## AuIrSe₂ (space group R-3m)
ML-DFT (r2SCAN) results
lower limit of lattice thermal conductivity: 0.506 W m⁻¹ K⁻¹

## Sr₂PtCu (space group P2₁/m)
ML-DFT (r2SCAN) results
imaginary part of the dielectric constant due to interband transitions at 1 eV: 13.4

## Ag2Al2SeS3 (space group C2), Cl on S's site
ML-r²SCAN, against HSE06's band edges results
distance of the deepest charge transition level from the closer band edge: 0.486 eV

## La3Ag2Al7 (space group R-3m)
ML-DFT (r2SCAN) results
worst-axis resistivity scaling figure of merit ρ0 × λ: 26.8 ×10⁻¹⁶ Ω m²